# Estimates from a network trained on simulations for possibly hypothetical materials (not simulated directly)

formula	theory	remark	effective work function [eV]
crystalline Al3W/a-HfO2 gate stack	ML-DFT-r2SCAN	a learned potential made the glass; this method failed a lab check	3.7